Machine-learning estimates, not calculations

formula, symmetry, case, functional, result
magnesium oxide (MgO), "Fm3̄m, No. 225", As–Co complex (As_{Mg}–Coᵢ), ML-predicted HSE06, binding energy (positive = bound) for As_{Mg}⁺ + Coᵢ²⁺ ⇌ (As_{Mg}-Coᵢ)³⁺ -0.32 eV
ordered Hf₀.₅Zr₀.₅O₂, "Pc, No. 7", "In–N complex (In_{Zr}–N_{O}), ordered alloy phase", ML-HSE06, binding energy (positive = bound) for Fermi level at the host's own trapped hole's level 0.73 eV